Surrogate-model predictions

ML-estimated HSE06 run on β-Ga2O3 [C2/m], vacancy of Ga next to a vacancy of Ga finished: binding energy (positive if they attract) (Fermi level at the conduction band's bottom) = -1.83 eV
ML-estimated HSE06 run on monoclinic HfO2, interstitial Cu next to interstitial O (remark: shallow levels aren't counted) finished: transition level above valence band (+2/0) = 1.87 eV
estimated HSE06 run on zinc-blende GaP [F-43m], Ni atom occupying a Ga site paired with a Zn_Ga substitution (remark: shallow levels aren't counted) finished: -1/-2 level, VBM-referenced = 0.74 eV
ML-estimated HSE06 run on m-ZrO2, single Y atom replacing Zr and a single Cd atom replacing Zr on neighbouring sites finished: equilibrium binding energy at the host's own trapped hole's level = 0.65 eV